Machine-learning estimates, not calculations

## α-alumina in R-3c, N dopant on an O site neighboring a P dopant on an Al site (NO–PAl)
ML-DFT-HSE06 results
remark: shallow levels aren't counted
transition level below conduction band (+3/+2): 7.59 eV

## 4H-silicon carbide, Fe interstitial neighboring a H interstitial (Fe(i)–H(i))
ML-predicted DFT-HSE06 results
remark: shallow levels aren't counted
transition level below conduction band (+2/+1): 2.3 eV

## monoclinic hafnium oxide in P21/c, hafnium divacancy (VHf–VHf)
ML-predicted DFT-HSE06 results
binding energy (positive if they attract) (v_Hf(-2) + v_Hf(-1) → v_Hf–v_Hf(-3)): 1.54 eV

## AlN (aluminum nitride), interstitial O (O(i)) diffusion, q = +2
ML-predicted DFT-r2SCAN results
migration barrier: 2.13 eV

## α-quartz silica in P3221, O vacancy neighboring a Na interstitial (V(O)–Na(i))
surrogate DFT-HSE06 results
binding energy (positive if they attract) (v_O(+2) + Na_i(+1) → v_O–Na_i(+3)): -1.63 eV